## YRuS4 (space group P21/c), (001) surface, from the bulk band edges
ML-r2SCAN results
ionization energy: 5.14 eV

## GaAs0.625P0.375–GaAs0.5P0.5 heterointerface, pseudomorphic on GaAs(001)
ML-HSE06 + SOC results
remark: this method failed a lab check
electron barrier from the first layer into the second: 0.06 eV

## MgCdS2 (space group Pna21), P on S's site
an ML model of the study of a defect (r²SCAN+rVV10, against HSE06's band edges) results
remark: further charges may be stable
defect's formation energy in mid-gap, under the growth that favours it: 1.58 eV

## amorphous SiO2/HfO2 with a dipole layer of Ce oxide (3.6×10¹⁴ cations/cm²)
ML-r2SCAN results
remark: a learned potential made the glass; this method failed a lab check; the HfO2 is largely crystalline
threshold shift: -0.486 V

## AgScCr2O8·2H2O (space group P-1), (001) surface, from the bulk band edges
ML-r2SCAN results
ionization energy: 6.70 eV

## bilayer TiVSe4
ML-r²SCAN+rVV10 results
remark: this method failed a lab check
work of separation: 0.349 J/m²

## SrAgScTe3(100) surface (space group P2_1/m), from the bulk band edges
ML-r²SCAN+rVV10 results
ionization energy: 4.52 eV

## ordered Sr2AlGaTe2.5S2.5 (space group P2_1/m), N_Te
ML-DD-RSH-CAM results
remark: further charges may be stable
transition level above valence band (+1/0): 0.34 eV